Surrogate-model predictions

PdFe2Hf2Y2N4 (Cmcm) / ML-HSE06 / predicted band gap Eg 0.00 eV
NpCaBr6 (C2/m) / ML-r2SCAN+rVV10 / average electron effective mass 11.1 m_e